RuS$_{1.14}$Se$_{0.76}$    ML-estimated direct gap    2.06 eV